# Estimates from a network trained on simulations for possibly hypothetical materials (not first-principles results)

Mg3SnO (Pm-3m), Li on Mg's site by ML-hybrid DFT (HSE06) (remark: further charges may be stable) → transition level above valence band (+1/0) 0.01 eV
LaBi₂O₄I (P4/mmm, tetragonal), antisite Bi on the La sublattice (BiLa) by ML-r2SCAN with HSE06 band edges (remark: further charges may be stable) → transition level above valence band (+1/0) 0.26 eV
Cu3PSe4 (I-42m), Mg on Cu's site by ML-r2SCAN with HSE06 band edges (remark: further charges may be stable) → transition level above valence band (+1/0) 0.92 eV
Mg3TeSe2 (Cc), F on Te's site by ML-r2SCAN+rVV10 with HSE06 band edges (remark: further charges may be stable) → transition level above valence band (+1/0) 2.53 eV
thorium nitride bromide (P4/nmm, tetragonal), Nb at the Th position (NbTh) by ML-r2SCAN+rVV10 with HSE06 band edges (remark: further charges may be stable) → transition level above valence band (+1/0) 1.80 eV
Sr₂CuO₂F (R3̄m, rhombohedral), Cr at the Cu position (CrCu) by ML-r2SCAN with HSE06 band edges (remark: further charges may be stable) → transition level above valence band (+1/0) 2.04 eV
In₄As₃P (P4̄3m, cubic), H at an interstitial site (Hᵢ) by ML-r2SCAN+rVV10 with HSE06 band edges (remark: further charges may be stable) → transition level above valence band (+1/0) 0.65 eV
Ga16Sb9As4P3 (P-1), O on P's site by ML-hybrid DFT (HSE06) (remark: further charges may be stable) → transition level above valence band (+1/0) 0.38 eV
ZnBeI4 (I222), Tb on Zn's site by ML-r2SCAN+rVV10 with HSE06 band edges (remark: further charges may be stable; 4f levels left out) → transition level above valence band (+1/0) 2.67 eV
lanthanum disulfide (Pnma, orthorhombic), H at an interstitial site (Hᵢ) by ML-hybrid DFT (HSE06) (remark: further charges may be stable) → transition level above valence band (+1/0) 1.34 eV
Rb₉B₃As₂N₄ (Pmm2, orthorhombic), As self-interstitial (Asᵢ) by ML-hybrid DFT (HSE06) (remark: further charges may be stable) → transition level above valence band (+1/0) 0.30 eV
zirconium dioxide (P2₁/c, monoclinic), Ti at the Zr position (TiZr) by ML-r2SCAN with HSE06 band edges (remark: further charges may be stable) → transition level above valence band (+1/0) 0.53 eV
KOsBeH7 (C2), Be vacancy by ML-r2SCAN with HSE06 band edges (remark: further charges may be stable) → transition level above valence band (+1/0) 1.56 eV
Mg2ZnTe3 (Cc), I on Mg's site by ML-hybrid DFT (HSE06) (remark: further charges may be stable) → transition level above valence band (+1/0) 1.18 eV
Ba₄Ga₆O₁₃ (I4̄3m, cubic), O self-interstitial (Oᵢ) by ML-hybrid DFT (HSE06) (remark: further charges may be stable) → transition level above valence band (+1/0) 0.80 eV
MgZn₃S₄ (Pmn2₁, orthorhombic), F at the S position (FS) by ML-hybrid DFT (HSE06) (remark: further charges may be stable) → transition level above valence band (+1/0) 2.95 eV
Mn3Si3Ge2Mo2O15 (P-1), O vacancy by ML-DD-RSH-CAM (remark: further charges may be stable) → transition level above valence band (+1/0) 1.98 eV
In(SeO₃)(OH) (P1̄, triclinic), N at the O position (NO) by ML-r2SCAN with HSE06 band edges (remark: further charges may be stable) → transition level above valence band (+1/0) 1.32 eV
HgMg3Te4 (I-42m), interstitial Te by ML-hybrid DFT (HSE06) (remark: further charges may be stable) → transition level above valence band (+1/0) 0.51 eV
Ca₂NiTeO₆ (P2₁/c, monoclinic), Ca self-interstitial (Caᵢ) by ML-DD-RSH-CAM (remark: further charges may be stable) → transition level above valence band (+1/0) 4.71 eV
SrSc₂TiO₆ (R3, rhombohedral), antisite Sc on the Sr sublattice (ScSr) by ML-hybrid DFT (HSE06) (remark: further charges may be stable) → transition level above valence band (+1/0) 3.98 eV
Bi₂TeS₂ (R3m, rhombohedral), Cl at the S position (ClS) by ML-r2SCAN+rVV10 with HSE06 band edges (remark: further charges may be stable) → transition level above valence band (+1/0) 1.17 eV
Ca₅BeTe₆ (C2/m, monoclinic), vacancy on the Te sublattice (VTe) by ML-r2SCAN+rVV10 with HSE06 band edges (remark: further charges may be stable) → transition level above valence band (+1/0) 1.68 eV
magnesium aluminate (P2₁/m, monoclinic), Mn at the Mg position (MnMg) by ML-DD-RSH-CAM (remark: further charges may be stable) → transition level above valence band (+1/0) 2.88 eV
Si₂SeS₃ (Cm, monoclinic), F at the Se position (FSe) by ML-DD-RSH-CAM (remark: further charges may be stable) → transition level above valence band (+1/0) 1.89 eV
Ca3Al2Si3O12 (Ia-3d), F on O's site by ML-hybrid DFT (HSE06) (remark: further charges may be stable) → transition level above valence band (+1/0) 5.89 eV
MoFe₂P₁₂ (Pbcn, orthorhombic), Se at the P position (SeP) by ML-r2SCAN with HSE06 band edges (remark: further charges may be stable) → transition level above valence band (+1/0) 0.61 eV
Zn₂CdGa₃Ag₃Te₃Se₆ (Cmc2₁, orthorhombic), Sr at the Ag position (SrAg) by ML-r2SCAN+rVV10 with HSE06 band edges (remark: further charges may be stable) → transition level above valence band (+1/0) 1.29 eV
LaV₂O₆(IO₃) (Pbcm, orthorhombic), Mn at the vanadium position (Mn_V) by ML-DD-RSH-CAM (remark: further charges may be stable) → transition level above valence band (+1/0) 0.89 eV
Ac2Zr2O7 (Fd-3m), Zr vacancy by ML-PBE0 (remark: further charges may be stable) → transition level above valence band (+1/0) 1.87 eV
Sm3Au3Bi4 (I-43d), Nb on Bi's site by ML-r2SCAN+rVV10 with HSE06 band edges (remark: further charges may be stable; 4f levels left out) → transition level above valence band (+1/0) 0.23 eV
Pb₄SiS₅ (P1, triclinic), Ni at the S position (NiS) by ML-hybrid DFT (HSE06) (remark: further charges may be stable) → transition level above valence band (+1/0) 0.48 eV